Predictions of a model fitted to DFT.

ML-r²SCAN+rVV10 gives MgPTe3 in bilayer form (remark: this method failed a lab check) an interfacial work of separation of 0.25 J m-2.